Task: estimate the ML-r²SCAN result for tetragonal Zr₇BeFe₂Ge₇W₇ (space group No. 121).
Answer: plasma energy 1.88 eV

Q: What does ML-r²SCAN give for Hf3ZrSn4Rh4 (space group F-43m)?
A: The ε_elec from r2SCAN is 17.4.

Task: estimate the ML-r²SCAN+rVV10 result for Pt(111) on TeO2(101) (paratellurite structure) (remark: this method failed a lab check).
Answer: ideal work of separation 0.91 J/m2

Q: What does ML-r²SCAN+rVV10 with HSE06 band edges give for As(0001)/Cu₂ZnSnS₄(001) (remark: this method failed a lab check)?
A: The n-SBH is 0.53 eV.

Q: What does ML-r²SCAN+U give for tetragonal CdNi₂F₆ (space group No. 136) (remark: without LO-TO splitting)?
A: The maximum zone-center phonon frequency (no LO-TO splitting) is 517 1/cm.

Q: What does ML-r²SCAN+rVV10 give for trigonal CsAg₃O₂(0001) (space group No. 164)?
A: The ionization energy is 2.97 eV.

Task: estimate the ML-DD-RSH-CAM result for a Nb_W center in alpha-hafnium tungstate (remark: further charges may be stable).
Answer: (0/−) thermodynamic transition level above the valence band edge 2.80 eV

Task: estimate the ML-r²SCAN+U+rVV10 result for orthorhombic copper germanate(001) (space group No. 51).
Answer: ionization energy 7.39 eV

Task: estimate the ML-r²SCAN+rVV10 result for trigonal Pt₃P₂S₈ (space group No. 164) (remark: without LO-TO splitting).
Answer: maximum zone-center phonon frequency (no LO-TO splitting) 736 1/cm

Task: estimate the ML-r²SCAN with HSE06 band edges result for a Nᵢ center in monoclinic Sr₅Si₂N₆ (space group No. 12) (remark: further charges may be stable).
Answer: (0/−) thermodynamic transition level above the valence band edge 1.66 eV

Q: What does ML-r²SCAN give for orthorhombic Ti₄InGeP₃N (space group No. 35)?
A: The plasma energy is 2.77 eV.

Task: estimate the ML-r²SCAN+rVV10 result for triclinic In₃Ga₉AsP₃Se₁₂ (space group No. 2).
Answer: average electron effective mass 0.169 m0

Q: What does ML-r²SCAN+rVV10 with HSE06 band edges give for HfS₂(0001)/TiO₂(100) [P4₂/mnm]?
A: The valence band lineup (film measured from the substrate) is 1.50 eV.

Q: What does ML-r²SCAN give for orthorhombic BaCoAu(210) (space group No. 62)?
A: The surface energy is 0.53 J/m2.

Task: estimate the ML-r²SCAN result for BaMgLaSbO6 (space group P-1).
Answer: average electron effective mass 0.53 m0

Q: What does ML-r²SCAN+rVV10 give for amorphous Ba62Al38 oxide (remark: a learned potential made the glass)?
A: The ΔE_f is -3.13 eV atom⁻¹.

Q: What does ML-r²SCAN+U give for monoclinic CuMgF₄ (space group No. 14)?
A: The average electron effective mass is 24.5 m0.

Task: estimate the ML-r²SCAN result for cubic magnesium thioaluminate(100) (space group No. 227).
Answer: ionization energy 6.43 eV

Task: estimate the ML-r²SCAN result for hexagonal MnAl₅N₄(303̄1) (space group No. 189).
Answer: surface energy 1.85 J/m2

Task: estimate the ML-r²SCAN with HSE06 band edges result for Cl on O's site in MoPt2WO10 (space group P21/c) (remark: further charges may be stable).
Answer: (+/0) thermodynamic transition level above the valence band edge 1.52 eV

Task: estimate the ML-r²SCAN+rVV10 result for La14CdSb5Se6 (space group P4/mmm).
Answer: estimated band gap 0.00 eV

Q: What does ML-r²SCAN+rVV10 give for Mo(110) on anti-anatase-type Mo₂N(001) (remark: this method failed a lab check)?
A: The ideal work of separation is 4.41 J/m2.

Task: estimate the ML-HSE result for RbScSiO4 (space group Pnma).
Answer: estimated band gap 6.13 eV

Task: estimate the ML-r²SCAN result for LaMg2Al15Pd2 (space group P4/nmm).
Answer: ΔE_f -0.27 eV atom⁻¹

Task: estimate the ML-r²SCAN result for tetragonal Ba₄MgScZn₂W₂ (space group No. 107).
Answer: ΔE_f 0.08 eV atom⁻¹

Task: estimate the ML-r²SCAN result for the a-SiO₂/Pt₃Al interface (remark: a learned potential made the glass).
Answer: W_sep (unrelaxed) 0.49 J/m2

Task: estimate the ML-r²SCAN+rVV10 result for Sb(0001) on ruthenium diboride-type RuB₂(110) (remark: this method failed a lab check).
Answer: ideal work of separation 1.17 J/m2

Task: estimate the ML-r²SCAN+rVV10 with HSE06 band edges result for Cu(111) on Si₃N₄(101̄0) (β-silicon nitride type).
Answer: n-SBH 3.70 eV

Task: estimate the ML-r²SCAN+rVV10 with HSE06 band edges result for Pb(111) on orthorhombic perovskite-type LaScO₃(100).
Answer: n-SBH 2.36 eV

Q: What does ML-r²SCAN+rVV10 give for Al-Hf-Bi-O glass (cation ratio Al:Hf:Bi = 36:35:29) (remark: a learned potential made the glass)?
A: The E-modulus is 102 GPa.

Task: estimate the ML-r²SCAN+U result for tetragonal FeGeSbO₆(110) (space group No. 102).
Answer: ionization energy 7.61 eV

Q: What does ML-r²SCAN+rVV10 with HSE06 band edges give for a MoSi₂(110) contact to ML WSe₂ (remark: this method failed a lab check)?
A: The n-SBH is 0.58 eV.